Estimated by a model fitted to DFT

Within ML-predicted r2SCAN+rVV10, tantalum nitride (11-20) [P-62m] with a SrNb4O6 (001) [P4/mmm] overlayer is found to have a work of separation of 1.92 J/m².